Compound, Symmetry, Method, Mean linear thermal expansion coefficient at room temperature from r2SCAN [×10⁻⁶ K⁻¹]
ordered Hf1.5Zr0.5ReAu, "Pm, No. 6", "ML-r2SCAN, quasi-harmonic to first order", 7.7